Formula & Symmetry & Theory & C44 [GPa] \\
\hline
C9H14Br4O & P-1, #2 & ML-r2SCAN+rVV10 & 6.7 \\